compound & symmetry & theory & result \\
\hline
GePBr & Pnnm, #58 & ML-r2SCAN shifted to the HSE06 gap & long-wavelength birefringence 0.204 \\
IrIn$_3$ & Cmcm, #63 & ML-DFT (r2SCAN) & minimum unscreened plasma energy over polarizations 3.55 eV \\